Estimated by a model fitted to DFT

With surrogate r²SCAN+rVV10, we obtain for L12 HfIr3 (110) with a cubic Yb (111) overlayer a work of separation of 3.47 J/m².
With surrogate r²SCAN+rVV10, we obtain for rock salt-structured SrO (001) covered by Sc (0001) (remark: this method failed a lab check: a work of adhesion's change between two substrates) a work of separation of 1.23 J/m².